These notes report only estimates from a machine-learned model of what the named methods would give, not calculations or measurements. Some random noise has been added.

ML-r²SCAN+rVV10 | TaN-terminated ditantalum nitride (-12-11) covered first with S at a coverage of 0.86 ML and then with antimony (0001) (remark: this method has passed no lab check, and failed one on pairs that react) | work of separation after relaxation | 0.4 J/m²
For an interface holding N at 7.8 atoms per nm² between yttrium (0001) and molybdenum mononitride (10-10) (remark: not checked against measurements), we find the ML-DFT-r2SCAN work of separation after relaxation to be 0.8 J/m².
Note on the rhenium (0001)/molybdenum disilicide (001) interface with a sheet density of 2.8e14 Cl atoms per cm² (remark: not checked against measurements): relaxed separation work (lower of the values for leaving the impurity on the film or on the substrate) with ML-DFT-r2SCAN is about 1.1 J/m².
With exchange and correlation described by ML-DFT-HSE06, the E_bind (> 0 is attractive) for neutral defects for a nearest-neighbor Zr_Ge–In_Si pair in zinc-blende Si0.5Ge0.5 (F-43m, #216, ordered alloy) is 0.25 eV.
As for the copper (111)/hafnium germanate (001) junction incorporating an amount of B equivalent to 0.31 ML (remark: this method failed a lab check: a work of adhesion's change between two substrates), the relaxed work of separation with ML-r²SCAN+rVV10 comes out at 1.30 J/m².
The binding energy Eb for neutral pair from neutral constituents (positive means attraction) that ML-DFT-HSE06 assigns to Mo on Hf's site next to interstitial Ti in monoclinic HfO2 (P21/c) is 5.2 eV.
For the dopant segregation energy of one Mn atom in an interstitial position at the interface between gold (fcc) and silicon (111) (remark: an idealized interface), ML-DFT-r2SCAN yields -1.45 eV.
If ML-DFT-HSE06 is used for Mg on Ti's site next to interstitial Ta in rutile TiO2 (P42/mnm), the resulting pairing energy (energy cost of separating the pair) for neutral defects is 5.6 eV.
ML-DFT-r2SCAN dopant segregation energy (positive if the dopant prefers the semiconductor interior to every interface site) for one Ti atom in an interstitial position located at the silicon (111)/V4As3 (relaxed from COD 1527137) boundary (remark: an idealized interface): -1.9 eV.
[ML-DFT-HSE06] The E_b (isolated defects minus complex) for neutral pair from neutral constituents for an aluminum interstitial paired with a boron interstitial in α-quartz GeO₂ (P3₁21, no. 152) is about 0.76 eV.
Next is antimony (0001) on ditantalum silicide (101) with F at a dose of 1.1e15 cm^-2 between them (remark: not checked against measurements), where ML-DFT-r2SCAN puts the interfacial work of separation (both surfaces relaxed, impurity retained by the one that binds it more strongly) at 0.3 J/m².
Going by ML-DFT-HSE06, the complex binding energy (neutral defects, positive = bound) for Pt on Si's site next to W on Ge's site in zinc-blende SiGe (F-43m, an ordered alloy) should be 1.0 eV.
The ML-r²SCAN+rVV10 result for the work of separation after relaxation of an interface holding 6.3 F atoms per square nanometre between cobalt (0001) and yttrium oxide (110) (remark: this method failed a lab check: a work of adhesion's change between two substrates) is 1.3 J/m².
The table lists the ML-DFT-HSE06 pairing energy (neutral defects, energy released on pairing) for Cl(Se)-Tiᵢ in zinc-blende ZnSe as 0.30 eV.
